# ML estimates for known or invented materials (not simulated directly)

crystal, method, valence offset (film less substrate) [eV]
cubic Na₂S(110) with a PbFCl-type BaHCl(001) overlayer, ML-r2SCAN+rVV10 with HSE06 band edges, -0.47